Estimates, from a fitted model

Columns: ML-estimated Debye temperature [K]; ML-estimated thermal conductivity k [W/(m K)]; ML-estimated compression modulus [GPa]; ML-estimated hardness [GPa]; ML-estimated formation enthalpy [eV/atom]
ReMo4P3: 421, 15.4, 243, 11.9, -0.53
Mo5P0.6B2.4: 504, 23.5, 288, 18.2, -0.40
SrMg2As2: 346, 5.8, 48.6, 4.19, -1.08
TaHfRh: 263, 17.4, 193, 7.4, -0.60
YbAu4Al8Si: 291, 20.6, 112, 6.2, -0.44
BaCo2Ga9: 313, 30.0, 76, 4.41, -0.33
CsCu2As2: 185, 7.8, 31.7, 2.07, -0.32
R3m CrLiSe2: 279, 1.56, 52, 2.43, -1.01
Sc6MnSb2: 327, 3.03, 74, 4.80, -0.69
SbIn6O4: 230, 4.23, 77, 4.05, -1.12
ScRuC2: 571, 26.4, 220, 11.4, -0.37
TiBi2: 205, 3.44, 77, 2.15, -0.27
Nd2Te2O7: 315, 1.65, 84, 4.44, -2.46
Yb3Ni: 141, 1.80, 31.2, 1.02, -0.22
V0.89W0.11: 366, 25.7, 181, 3.77, -0.03
La3Y2.9Ni2Sn0.8C1.2: 223, 1.16, 62, 3.72, -0.50
AlCo2O: 510, 24.7, 204, 8.7, -1.13
PrMn6Ge6: 455, 3.64, 122, 7.4, -0.31
Mo5P0.32B2.68: 543, 25.3, 297, 20.9, -0.38
TeS2: 177, 1.79, 16.3, 0.96, 0.00
Pm-3m FeCl: 232, 4.36, 41.5, 1.39, -0.79
LuCo2B2N: 454, 19.2, 229, 13.7, -0.78
Ti2Os2O7: 489, 6.1, 247, 13.3, -2.15
ScNiIn5: 240, 46.2, 77, 2.25, -0.36